| Compound | Space group | Functional | Bulk modulus B [GPa] |
|---|---|---|---|
| ZnCu22Yb6 | Immm, orthorhombic | ML-r2SCAN | 99 |